# ML estimates for real and hypothetical materials (not calculations)

ML-DD-RSH-CAM run on AlN (space group Fm-3m), Sm on Al's site (remark: further charges may be stable; 4f levels left out) finished: (+/0) charge transition level above the VBM = 0.59 eV
ML-HSE run on Mg3Te2Se (space group Cc), F on Se's site (remark: further charges may be stable) finished: (+/0) charge transition level above the VBM = 2.42 eV
ML-DD-RSH-CAM run on cadmium orthoborate (space group R-3c), O_B defect (remark: further charges may be stable) finished: (+/0) charge transition level above the VBM = 2.43 eV
ML-r²SCAN with HSE06 band edges run on lanthanum hafnium oxide (space group Fd-3m), vanadium-on-Hf substitution (remark: further charges may be stable) finished: (+/0) charge transition level above the VBM = 2.58 eV